BiAl₇Cu₂₄ [Imm2] by ML-r2SCAN => Fermi-surface rms average of vF 6.76 ×10⁵ m/s
VTiScO₄ [P4₃22] by ML-r2SCAN+U => highest spin moment in any atom-centred sphere 2.09 μ_B
AlK₃Te₃ [P2₁/c] by ML-r2SCAN => hole density-of-states effective mass 3.49 m_e
Rh₂Gd [Fd-3m] by ML-r2SCAN => bare conduction-electron plasma energy Ep 3.94 eV
LiCsSe [P4/nmm] by ML-HSE06 => predicted Eg^dir (with SOC) 3.15 eV
ordered Ca₀.₈Sr₀.₂Se [R-3m] by ML-r2SCAN+rVV10 => vibrational free energy at 600 K -170 meV per atom
Ag₂ZnV₂Ge₂S₉ [R32] by ML-r2SCAN => highest polar LO phonon frequency 437 cm-1
RuOBr2 [Immm] by ML-r2SCAN+rVV10 => max. phonon frequency 817 cm-1